Machine-learning estimates, not calculations

At the ML-r2SCAN+rVV10 level, indium(110)/cubic germanium telluride (100) (remark: this method failed a lab check: work of separation) shows a work of separation of 0.6 J/m².

According to ML-r2SCAN+rVV10, barium calcium tungstate (101)/magnesium aluminate (111) has a work of separation of 3.5 J/m².

According to ML-r2SCAN+rVV10, Ni3Ge(111)/Sb2Te(0001) has a work of separation of 1.5 J/m².

According to ML-r2SCAN+rVV10, titanium aluminide (110)/strontium hafnate (010) (remark: this method failed a lab check: work of separation) has a work of separation of 1.8 J/m².

According to ML-r2SCAN+rVV10, zinc chromite (111)/hexagonal molybdenum ditelluride (0001) has a work of separation of 0.4 J/m².

At the ML-r2SCAN+rVV10 level, R-3m Sr3V2O8(0001) on I-42d CuInS2(103) shows a work of separation of 0.7 J/m².

At the ML-r2SCAN+rVV10 level, Cu3Au(111) on rock salt-structured vanadium nitride (110) (remark: this method has passed no lab check, and failed one on pairs that react) shows a work of separation of 2.7 J/m².

At the ML-r2SCAN+rVV10 level, tungsten mononitride (10-10)/Bi2In4S9(100) (remark: this method failed a lab check: work of separation) shows a work of separation of 0.4 J/m².